All values below are estimates from a machine-learned model of what the named method would give, not calculations or measurements. Some random noise has been added.

Checked the ML-predicted HSE06 pairing energy for neutral defects (energy cost of separating the pair) for a defect pair of a gold-for-silicon substitution and a bromine-for-oxygen substitution (Au(Si)–Br(O)) in zircon (ZrSiO4) and got 6.07 eV.
Turning to the Hf (0001)/baddeleyite-structured HfO2 (111) interface with oxygen at a dose of 7.5e14 cm^-2 (remark: not checked against measurements), the ML-predicted r²SCAN separation energy per unit area (after relaxation, impurity kept on the side that minimizes the energy) amounts to 1.5 J/m².
ML-predicted r²SCAN | an interface between Eu and SiGe (001) containing an interstitial manganese atom (remark: an idealized interface) | segregation energy (best interface site versus semiconductor bulk, negative values favour pile-up) | about -2.09 eV
What does ML-predicted r²SCAN give for the relaxed work of separation (impurity left on the energetically preferred surface) of the CuAu (101)-on-MoO2 (-101) interface carrying 6.5e14 atoms/cm² of nitrogen (remark: not checked against measurements)? 0.37 J/m².
For the work of separation after relaxation for the Ru (0001)/α-cristobalite-structured SiO2 (101) junction incorporating 13.5 atoms/nm² of chlorine (remark: not checked against measurements), the ML-predicted r²SCAN value is 0.11 J/m².
Question: For Li on Si's site next to interstitial Fe in diamond cubic Si (Fd-3m), what is the binding energy (positive if they attract) (between neutral defects) in ML-predicted HSE06? Answer: 2.2 eV.
The short answer is that the ML-predicted r²SCAN solute segregation energy (energy with the dopant at its preferred interface site less that with it in the semiconductor) for an interstitial fluorine atom at the plane of contact between Li and Si (111) (remark: an idealized interface) is about -4.4 eV.
For a Li–Zr defect pair (Li_B–Zr_i) in zincblende BN, ML-predicted HSE06 gives the binding energy (positive if they attract) (between neutral defects) as 9.0 eV.
Using ML-predicted r2SCAN+rVV10, we find that the interfacial work of separation for the Pd (111)/MoO2 (100) junction incorporating 1.2e15 fluorine atoms per square centimetre (remark: this method has passed no lab check, and failed one on pairs that react) is 0.7 J/m².
For reference, the ML-predicted HSE06 interstitial trapping energy for an extra fluorine atom between lattice sites held at a vacant site bordered by one In in substitutional positions in diamond cubic Si (Fd-3m) (remark: all defects neutral) is about 2.22 eV.
Checked the ML-predicted r²SCAN segregation energy per dopant atom for the Ta_i defect at the buried interface of Pt2Ge-covered Si (001) (remark: an idealized interface) and got -3.0 eV.
In this work, the interface segregation energy for IrGa on Si (111) with one ruthenium atom in an interstitial position at the interface (remark: an idealized interface) at the ML-predicted r²SCAN level is -1.9 eV.
In the case of RuAl (110) on YB2 (10-11) with 3.2e14 oxygen atoms per square centimetre between them (remark: this method has passed no lab check, and failed one on pairs that react), the relaxed work of adhesion from ML-predicted r2SCAN+rVV10 is about 2.3 J/m².
The value we adopt for the ML-predicted HSE06 binding energy (positive if they attract) (between neutral defects) of As on the Y site adjacent to N in an interstitial position in cubic yttria is 3.9 eV.
